Estimates, from a fitted model

# ML-estimated a-axis length [angstroms]; ML-estimated volume per atom V₀ [Å³]
tetragonal Pt4Ir (I4/m), 5.004 14.87
hexagonal AlSrY3O7 (P6_3), 8.85 13.66
Ba8Ga16Ge30 (Pm-3n), 10.03 23.3
tetragonal V3Ba2RbO10 (P4/mmm), 8.16 17.23
tetragonal YFe8.66Mo3.34 (I4/mmm), 6.80 13.46
La0.54Sm0.46B6 (Pm-3m), 4.697 10.08
Si2MnAl (Fm-3m), 5.769 13.06
DyGe2Pt2 (I4/mmm), 4.281 18.07
ZrMnCl6 (Fm-3m), 8.84 26.7
hexagonal CoHfGe (P-62m), 6.48 15.13
RbBaCO3F (P-6m2), 5.503 17.84
Nb0.91Ta0.09Se2 (P63/mmc), 3.425 21.6
rhombohedral Sn2MnTe4 (R-3m), 4.371 30.2
cubic CuTePdAu (Fm-3m), 6.49 17.59
hexagonal Na2Ge3CO9 (P6_3/m), 8.21 12.17
tetragonal Fe2TlAs2 (I4/mmm), 3.736 19.01
tetragonal FeCoNaF6 (P4_2/mnm), 6.297 12.50
V4O5 (I4/m), 7.06 9.78